Compound  Symmetry  Case  Theory  Remark  Result
Ir (001) coating on anti-anatase-type Mo2N (100)  -  -  ML-r2SCAN+rVV10  this method failed a lab check  equilibrium contact angle 67 degrees
CaGe5O11  Pnma  (010) surface, from the bulk band edges  ML-DFT-r2SCAN  -  CBM depth below vacuum 4.1 eV